Machine-learning estimates for materials that may not exist (not first-principles results)

Ga$_{6}$MoAg (P4/mmm, tetragonal) by ML-r2SCAN -> interband contribution to ε$_{2}$ at 1.5 eV 27.3